Machine-learning estimates, not calculations

Pa-3 PdAs₂(100)/Fm-3m Al(100) junction
functional: estimated r2SCAN+rVV10
work of separation: 1.7 J/m2

C2/m NbSb₂(001)/Fd-3m LaPt₂(100) junction
functional: estimated r2SCAN+rVV10
work of separation: 2.66 J/m2

Fm-3m Ca(111)/Cmcm CsCuO(010) junction
functional: estimated r2SCAN+rVV10
remark: this method failed a lab check: work of separation
work of separation: 0.64 J/m2

C2/m NbSb₂(20-1)/Im-3m W(100) junction
functional: estimated r2SCAN+rVV10
work of separation: 3.2 J/m2

Pm-3m CsCl(110) on Pmc21 ScAlN2(110) [wurtzite (10-10)]
functional: estimated r2SCAN+rVV10
work of separation: 0.63 J/m2

Cmcm CaTi₂O₄(001)/Fm-3m Li₃Sb(100) junction
functional: estimated r2SCAN+rVV10
remark: this method failed a lab check: work of separation
work of separation: 1.77 J/m2

Pm-3m YbIn(110)/Fd-3m NdPt₂(110) junction
functional: estimated r2SCAN+rVV10
work of separation: 2.88 J/m2

Cmcm NbB(001)/Cmce LaOS(201) junction
functional: estimated r2SCAN+rVV10
remark: this method failed a lab check: work of separation
work of separation: 2.02 J/m2

I4/mmm Sr₄P₂O(110)/P4/nmm NdOBr(001) junction
functional: estimated r2SCAN+rVV10
work of separation: 0.33 J/m2

I4/mcm Ta₂Si(101)/P4₂/n Nb₃Si(100) junction
functional: estimated r2SCAN+rVV10
work of separation: 4.11 J/m2

P6/mmm ScB₂(10-11)/P6₃/mmc Ti(10-10) junction
functional: estimated r2SCAN+rVV10
work of separation: 3.87 J/m2

Pmmn RuB₂(100)/Pnma CuSbS₂(001) junction
functional: estimated r2SCAN+rVV10
remark: this method failed a lab check: work of separation
work of separation: 1.4 J/m2